# Properties predicted by machine learning for real and hypothetical materials (not calculations)

RhAg2Ga7Ca3 [P4/mmm] by ML-r2SCAN meta-GGA → plasmonic quality factor −ε1/ε2 at 633 nm 0.70